Q: What does ML-r2SCAN meta-GGA give for C and N on each other's sites in C20H22N2NiO10S2 (space group P-1, No. 2) (charge: 0)?
A: The energy to exchange two nearby atoms is 1.43 eV.

Task: estimate the ML-r2SCAN+rVV10 result for Ti8H10Bi4O5 (space group P-1, No. 2).
Answer: formation energy -1.22 eV per atom

Q: What does ML-r2SCAN+rVV10 give for Fd-3m C(100) on Pnma CaMnO3(010) (remark: this method failed a lab check)?
A: The work of separation is 4.21 J/m².

Task: estimate the ML-HSE06+SOC result for the Si0.84375Ge0.15625/Si0.8125Ge0.1875 heterojunction, strained to Si0.78125Ge0.21875 (001) (remark: this method failed a lab check).
Answer: electron barrier from the first layer into the second 0.03 eV